Approximate values: calculated results with some random noise added.

The pair binding energy for (Ge$_\text{La}$–v$_\text{La}$)$^{4-}$ from Ge$_\text{La}^{1-}$ + v$_\text{La}^{3-}$ (energy cost of separating the pair) obtained with approximate HSE for Ge on La's site next to a vacancy of La in hexagonal La2O3 (P-3m1) (remark: the host may rearrange around Ge_La–v_La(-4); Ge_La–v_La(-4) may not be converged; Ge_La–v_La can rearrange into a lower defect) is about 0.32 eV.
What does approximate r²SCAN give for the dopant energy at the interface relative to that in bulk In$_{0.5}$Ga$_{0.5}$P of the In$_{0.5}$Al$_{0.5}$P/In$_{0.5}$Ga$_{0.5}$P(001) heterojunction with an interfacial Cu interstitial (1.55 × 10¹⁴ atoms per square centimeter)? about -0.2 eV.
Our approximate r²SCAN estimate of the (2−/0) thermodynamic transition level above the valence band edge for the C–H complex (C$_\text{N}$–H$_\text{i}$) in h-boron nitride (P6$_{3}$/mmc) (remark: C_N–H_i(-2) is lower with its parts further apart) is about 4.33 eV.
We report the approximate HSE pair binding energy for neutral pair from neutral constituents (energy cost of separating the pair) for the Al–F complex (Al$_\text{Ge}$–F$_\text{O}$) in α-quartz germanium dioxide as 4.9 eV.
Applied to the InAlSb (In fraction 0.0625)/InAsSb (Sb fraction 0.125) interface, (001) orientation, at the in-plane lattice constant of GaSb, approximate HSE06+SOC gives the VBO (In$_{0.0625}$Al$_{0.9375}$Sb − InAs$_{0.875}$Sb$_{0.125}$) as about 0.2 eV.
For a system consisting of C on O's site next to Ti on Al's site in α-Al2O3 (R-3c), the approximate r²SCAN (2−/1−) thermodynamic transition level above the valence band edge is 6.5 eV.
In the case of PtTeS on phosphorene (remark: unreliable, as it has next to no gap; this method failed a lab check: barrier for holes), the VBO (phosphorene − PtTeS) from approximate r²SCAN+rVV10 with HSE06 band edges is 0.06 eV.
For reference, the approximate r²SCAN segregation energy from bulk Si for Mg in place of Ge or Si at the interface of Si0.5Ge0.5 on Si(001) (1.69×10¹⁴ per cm²) (remark: the alloy is an ordered stand-in) is about -0.49 eV.
